Estimated by a model fitted to DFT

Within ML-HSE06, Sn on Al's site next to a vacancy of O in α-Al2O3 [R-3c] is found to have a binding energy (positive if they attract) (Sn_Al(0) + v_O(0) → Sn_Al–v_O(0)) of 2.37 eV.
Within estimated HSE06, C on N's site next to interstitial F in h-BN [P63/mmc] is found to have a binding energy (positive if they attract) (C_N(0) + F_i(-1) → C_N–F_i(-1)) of 0.6 eV.